Within ML-r2SCAN, Mg2Zr4Ta37WN26 in #187 is found to have a reflectance (633 nm) of 52.4 %. InAmO4 in R-3m was studied in ML-r2SCAN+U, where its electron density of states mass equals 5.2 m_e.